ML-DFT (r2SCAN) gives Co<sub>3</sub>Li<sub>3</sub>H<sub>2</sub> in P-62m a shear modulus of 47 GPa.